According to ML-r2SCAN with HSE06 band edges, the HfZn₂/GaP(001) interface (remark: this method failed a lab check) has an n-type SBH of 1.03 eV.
According to ML-DFT-r2SCAN, ThLi₂F₆ in P3̄1m has a me* of 23.2 m_e.
At the ML-DD-RSH-CAM level, Sm on the Al site in AlCuO₂ in R3̄m (remark: further charges may be stable; 4f levels left out) shows an ε(0/-) − Ev of 4.33 eV.
According to ML-DFT-r2SCAN, melt-quenched amorphous Fe₀.₇₃Co₀.₀₈B₀.₁₉ (remark: a learned potential made the glass) has a mass per unit volume of 7.46 g/cc.
At the ML-r2SCAN+rVV10 level, Ru(0001) on HfSi(111) (FeB structure) (remark: this method failed a lab check) shows an interface separation energy of 4.48 J m-2.
At the ML-DFT-r2SCAN level, a neutral vacancy on the O sublattice in Ta₅Rb₃O₁₄ in P6̄2m (at the O-rich extreme) shows a formation enthalpy of 5.35 eV.
At the ML-r2SCAN+rVV10 level, glassy Lu₀.₇₂W₀.₁₂Zr₀.₀₈Hf₀.₀₈O₁.₇₆ (remark: a learned potential made the glass) shows a mass per unit volume of 8.60 g/cc.
According to ML-DFT-r2SCAN, FeGa₃Ce in P222₁ has a rigidity modulus of 50 GPa.
At the ML-r2SCAN+rVV10 level, the Pt₃Sn(111)–Ta₂C(0001) interface (remark: this method failed a lab check) shows an interface separation energy of 5.01 J m-2.
At the ML-HSE06 + SOC level, the junction between Ge and In₀.₁₂₅Ga₀.₈₇₅As grown on GaAs(001) (remark: this method failed a lab check) shows a valence-band offset (Ge minus In₀.₁₂₅Ga₀.₈₇₅As) of 0.50 eV.
At the ML-r2SCAN+rVV10 level, amorphous As39Se61 (remark: a learned potential made the glass) shows a mass per unit volume of 4.41 g/cc.
At the ML-r2SCAN with HSE06 band edges level, YPt2 on AlAs(001) (remark: this method failed a lab check) shows an n-type SBH of 0.64 eV.
According to ML-r2SCAN+rVV10, AuPb₃SbS₅ in Cm has a directionally averaged lattice thermal conductivity κl at 300 K for a monoisotopic composition (Peierls–Boltzmann equation, r2SCAN) of 0.74 W/(m·K).
According to ML-r2SCAN+rVV10 with HSE06 band edges, the C2/m In₂Si₂O₇(110)/Fm3̄m K₂O(110) heterointerface has a valence-band offset (In₂Si₂O₇ minus K₂O) of -2.36 eV.
At the ML-DFT-PBEsol level, Y3NpGe3 in R3c shows a compression modulus of 76 GPa.
According to ML-DFT-r2SCAN, the (10-10) surface of Rb4Li6Te3N2 in P31m has an adsorption energy E_ads of H at the r2SCAN level of -0.34 eV.